This document contains no calculations or measurements, only machine-learned estimates of what each named method would give. Some random noise has been added.

In this work, the binding energy (positive if they attract) (between neutral defects) for Cr on Cu's site next to interstitial vanadium in Cu2O (Pn-3m) at the ML-estimated DFT-HSE06 level is 1.7 eV.
For the complex binding energy (neutral defects, > 0 is attractive) of a defect pair of Na in an interstitial position and Cu in an interstitial position in θ-Al2O3 (C2/m), ML-estimated DFT-HSE06 yields 0.5 eV.
The ML-estimated DFT-HSE06 number for the binding energy (positive if they attract) (between neutral defects) of a defect pair of a H interstitial and a Bi substitutional on F in CaF2 (Fm-3m) is 4.18 eV.
Note on a Hf–Ti defect pair (Hf_Ga–Ti_i) in zinc-blende GaP (F-43m): binding energy (neutral defects, isolated defects minus complex) with ML-estimated DFT-HSE06 is 1.4 eV.
What does ML-estimated DFT-HSE06 give for the complex binding energy (neutral pair from neutral constituents, energy released on pairing) of the cadmium–copper complex (Cd_Cu–Cuᵢ) in Cu₂O (Pn3̄m)? 1.1 eV.
Note on an extra F atom on the monolayer directly beside the Fe_W substitutional defect in 1L WSe2: binding energy (drop in energy from two distant neutral defects to one neutral pair) with ML-estimated DFT-HSE06 is 1.2 eV.
Here the pairwise binding energy for a single Cl adatom directly beside the Bi-on-S substitution in 1L MoS2 (remark: all defects neutral) is given by ML-estimated DFT-HSE06 as 1.58 eV.
For Ca-site Ba adjacent to an Au interstitial defect in cubic calcium difluoride, the complex binding energy for neutral defects (positive = bound) at the ML-estimated DFT-HSE06 level of theory is 0.8 eV.
System: the first-neighbour pair formed by P at a site normally held by W and substitutional Cd on the W site in 1L WS2 (remark: all defects neutral); functional: ML-estimated DFT-HSE06; defect-pair binding energy: 1.4 eV.
If you need the association energy (neutral pair from neutral constituents, > 0 is attractive) for a Ni interstitial next to a Hf interstitial (Ni(i)–Hf(i)) in quartz-type germanium dioxide, ML-estimated DFT-HSE06 gives -0.01 eV.
Question: For a nearest-neighbor Zr<sub>i</sub>–C<sub>O</sub> pair in monoclinic gallium oxide, what is the E<sub>b</sub> (energy cost of separating the pair) for neutral defects in ML-estimated DFT-HSE06? Answer: 3.6 eV.
For reference, the ML-estimated DFT-HSE06 E_b for neutral defects (> 0 is attractive) for Ni in an interstitial position next to F in an interstitial position in zincblende ZnSe is about 2.1 eV.
